# Values estimated by a neural network for known or invented materials

We ran ML-r2SCAN+rVV10 with HSE06 band edges on monolayer SnSe2 on HfN(100) (remark: this method failed a lab check) and found that its electron barrier is 0.00 eV. We ran ML-r2SCAN+rVV10 with HSE06 band edges on monolayer PtS2 on Ru(11-20) (remark: this method failed a lab check) and found that its electron barrier is 1.82 eV.